Machine-learning estimates, not calculations

estimated r2SCAN+rVV10 gives P6/mmm HfB2(0001) on Fd-3m Si(100) (remark: this method failed a lab check: work of separation) a work of separation of 4 J/m2.
estimated r2SCAN+rVV10 gives L21 Co2FeAl(100) on a tetragonal Cr5B3(001) substrate a work of separation of 5.88 J/m2.
estimated r2SCAN+rVV10 gives fcc Co(100) on a L12 ThRh3(100) substrate a work of separation of 4.77 J/m2.
estimated r2SCAN+rVV10 predicts that tetragonal MnPd(110) on a tetragonal BaTiO3(210) substrate (remark: this method failed a lab check: work of separation) has a work of separation of 1.58 J/m2.
estimated r2SCAN+rVV10 gives face-centered cubic Ag(111) on an orthorhombic PdS2(001) substrate (remark: this method failed a lab check: work of separation) a work of separation of 0.9 J/m2.
estimated r2SCAN+rVV10 predicts that orthorhombic HfSi2(021) on a hexagonal ScTe(10-11) substrate has a work of separation of 1.76 J/m2.
estimated r2SCAN+rVV10 predicts that AgMg(110) on MoSi2(101) (molybdenum disilicide structure) (remark: this method has passed no lab check, and failed one on pairs that react) has a work of separation of 2.24 J/m2.
estimated r2SCAN+rVV10 gives tetragonal V3B2(110) on a sillenite Bi12GeO20(110) substrate (remark: this method failed a lab check: work of separation) a work of separation of 3.63 J/m2.
estimated r2SCAN+rVV10 predicts that hexagonal YB2(10-11) on an orthorhombic Sb2S3(100) substrate (remark: this method failed a lab check: work of separation) has a work of separation of 2.12 J/m2.
estimated r2SCAN+rVV10 gives Sb(0001) on a delafossite-structured PtCoO2(11−20) substrate (remark: this method has passed no lab check, and failed one on pairs that react) a work of separation of 1.42 J/m2.
estimated r2SCAN+rVV10 predicts that cubic SrPd2(111) on a cubic SrTl(111) substrate has a work of separation of 1.92 J/m2.
estimated r2SCAN+rVV10 gives cubic LaRh2(100) on a tetragonal K2MgH4(001) substrate (remark: this method failed a lab check: work of separation) a work of separation of 0.86 J/m2.